Mg$_{2}$NF(001) [I4$_{1}$/amd]/PbTiO$_{3}$(100) [P4mm] interface
functional: ML-r²SCAN+rVV10 with HSE06 band edges
valence offset (film less substrate): 0.43 eV

R-3m RbTmO2(0001) on Fm-3m MgO(100)
functional: ML-r²SCAN+rVV10 with HSE06 band edges
remark: 4f levels left out
valence offset (film less substrate): 4.10 eV

C2/c Bi2Se3O10(100) on F-43m InSb(111)A
functional: ML-r²SCAN+rVV10 with HSE06 band edges
valence offset (film less substrate): -3.60 eV

InGaO$_{3}$(0001) [P6$_{3}$/mmc]/Bi$_{2}$Te$_{2}$Se(0001) [R$\bar{3}$m] interface
functional: ML-r²SCAN+rVV10 with HSE06 band edges
valence offset (film less substrate): -2.69 eV

Fm-3m NaF(100) on R-3m RbHoS2(11-20)
functional: ML-r²SCAN+rVV10 with HSE06 band edges
remark: 4f levels left out
valence offset (film less substrate): -4.50 eV

Fm-3m CaF2(111) on P21/m ZrSe3(001)
functional: ML-r²SCAN+rVV10 with HSE06 band edges
valence offset (film less substrate): -3.75 eV

InSe(0001) [P6$_{3}$/mmc]/SiC(110) [F$\bar{4}$3m] interface
functional: ML-r²SCAN+rVV10 with HSE06 band edges
valence offset (film less substrate): 0.79 eV

LiTaO$_{3}$(11$\bar{2}$0) [R3c]/SrZn$_{2}$P$_{2}$(10$\bar{1}$1) [P$\bar{3}$m1] interface
functional: ML-r²SCAN+rVV10 with HSE06 band edges
valence offset (film less substrate): -4.37 eV

RbLaSe$_{2}$(0001) [R$\bar{3}$m]/NaBr(110) [Fm$\bar{3}$m] interface, fit 2
functional: ML-r²SCAN+rVV10 with HSE06 band edges
valence offset (film less substrate): 3.50 eV

SiO$_{2}$(10$\bar{1}$0) [P3$_{2}$21]/Sb$_{2}$S$_{3}$(100) [Pnma] interface
functional: ML-r²SCAN+rVV10 with HSE06 band edges
valence offset (film less substrate): -3.29 eV

SrZnF$_{4}$(001) [I4$_{1}$/a]/Cu$_{2}$CdSnS$_{4}$(001) [I$\bar{4}$2m] interface
functional: ML-r²SCAN+rVV10 with HSE06 band edges
valence offset (film less substrate): -4.86 eV

CaNb$_{2}$O$_{4}$(100) [Pbcm]/PbZrO$_{3}$(100) [Pbam] interface
functional: ML-r²SCAN+rVV10 with HSE06 band edges
valence offset (film less substrate): 1.85 eV

CaF$_{2}$(111) [Fm$\bar{3}$m]/Ge(110) [Fd$\bar{3}$m] interface
functional: ML-r²SCAN+rVV10 with HSE06 band edges
valence offset (film less substrate): -5.93 eV

KMgF$_{3}$(100) [Pm$\bar{3}$m]/Rb$_{2}$S$_{5}$(001) [P2$_{1}$2$_{1}$2$_{1}$] interface
functional: ML-r²SCAN+rVV10 with HSE06 band edges
valence offset (film less substrate): -4.28 eV

SrS(100) [Fm$\bar{3}$m]/Al$_{2}$O$_{3}$(100) [C2/m] interface
functional: ML-r²SCAN+rVV10 with HSE06 band edges
valence offset (film less substrate): 2.44 eV

ZnSiN$_{2}$(100) [Pna2$_{1}$]/C(111) [Fd$\bar{3}$m] interface
functional: ML-r²SCAN+rVV10 with HSE06 band edges
valence offset (film less substrate): -1.04 eV

Ag$_{2}$BaGeS$_{4}$(100) [I$\bar{4}$2m]/InAs(110) [F$\bar{4}$3m] interface
functional: ML-r²SCAN+rVV10 with HSE06 band edges
valence offset (film less substrate): -0.12 eV

AgAlO$_{2}$(10$\bar{1}$0) [P6$_{3}$/mmc]/Al$_{6}$Ge$_{5}$(10$\bar{1}$1) [R$\bar{3}$c] interface, fit 2
functional: ML-r²SCAN+rVV10 with HSE06 band edges
valence offset (film less substrate): -2.11 eV

AlInP$_{2}$(001) [P$\bar{4}$m2] [zincblende (100)]/FeGa$_{3}$(001) [P4$_{2}$/mnm] interface
functional: ML-r²SCAN+rVV10 with HSE06 band edges
valence offset (film less substrate): -0.50 eV

RuP$_{2}$(010) [Pnnm]/AlN(11$\bar{2}$0) [P6$_{3}$mc] interface, fit 2
functional: ML-r²SCAN+rVV10 with HSE06 band edges
valence offset (film less substrate): 2.00 eV

CdTe(110) [F$\bar{4}$3m]/SrGd$_{2}$O$_{4}$(100) [Pnma] interface, fit 2
functional: ML-r²SCAN+rVV10 with HSE06 band edges
remark: 4f levels left out
valence offset (film less substrate): 0.91 eV

BaO$_{2}$(001) [I4/mmm]/BiNaS$_{2}$(001) [Pnma] interface
functional: ML-r²SCAN+rVV10 with HSE06 band edges
valence offset (film less substrate): 0.25 eV

CdSe(11$\bar{2}$0) [P6$_{3}$mc]/SrBi$_{2}$O$_{4}$(100) [C2/m] interface
functional: ML-r²SCAN+rVV10 with HSE06 band edges
valence offset (film less substrate): 0.68 eV

P63/mmc K3Bi(10-10) on Pnnm FeAs2(010)
functional: ML-r²SCAN+rVV10 with HSE06 band edges
valence offset (film less substrate): 0.68 eV

RbO(001) [Immm]/Si(111) [Fd$\bar{3}$m] interface, fit 2
functional: ML-r²SCAN+rVV10 with HSE06 band edges
valence offset (film less substrate): -0.27 eV

SiC(110) [F$\bar{4}$3m]/ZnSnAs$_{2}$(110) [I$\bar{4}$2d] interface, fit 4
functional: ML-r²SCAN+rVV10 with HSE06 band edges
valence offset (film less substrate): -1.19 eV

InP(110) [F$\bar{4}$3m]/RuSi(100) [P2$_{1}$3] interface
functional: ML-r²SCAN+rVV10 with HSE06 band edges
valence offset (film less substrate): -0.67 eV

I4/mmm Ba3In2O6(001) on Pm-3m BaSnO3(110)
functional: ML-r²SCAN+rVV10 with HSE06 band edges
valence offset (film less substrate): 1.64 eV

In$_{2}$Se$_{3}$(10$\bar{1}$0) [P6$_{1}$]/CuInSe$_{2}$(110) [I$\bar{4}$2d] interface
functional: ML-r²SCAN+rVV10 with HSE06 band edges
valence offset (film less substrate): -0.73 eV

Fm-3m MgO(100) on P42/mnm MnF2(100)
functional: ML-r²SCAN+rVV10 with HSE06 band edges
valence offset (film less substrate): -0.34 eV

SiC(110) [F$\bar{4}$3m]/InP(100) [F$\bar{4}$3m] interface
functional: ML-r²SCAN+rVV10 with HSE06 band edges
valence offset (film less substrate): -0.66 eV

BN(110) [F$\bar{4}$3m]/BaSnO$_{3}$(100) [Pm$\bar{3}$m] interface, fit 2
functional: ML-r²SCAN+rVV10 with HSE06 band edges
valence offset (film less substrate): 0.78 eV